Note: every value here is a machine-learned estimate of the named method's result; none was calculated or measured. Some random noise has been added.

Note on an interface between Zr3Si2 and Ge(111) containing substitutional P (remark: an idealized interface): best-site segregation energy (interface minus semiconductor interior) with estimated r2SCAN is -2.2 eV.
The short answer is that the estimated r2SCAN dopant segregation energy for Ge occupying one Si site at the Si(111) face beneath a layer of MgGa2 (remark: an idealized interface) is about -0.3 eV.
According to estimated r2SCAN, the bulk-to-interface segregation energy for an extra H atom between lattice sites located at the Si(001)/Ta2AlC boundary (remark: an idealized interface) equals -1.36 eV.
The estimated r2SCAN functional places the segregation energy (dopant energy at the best interface site minus that inside the semiconductor) for an extra Nb atom between lattice sites located at the Si(001)/amorphous Zr0.6Tm0.4O1.54N0.17 boundary (remark: an idealized interface; a learned potential made the glass) at about -8.0 eV.
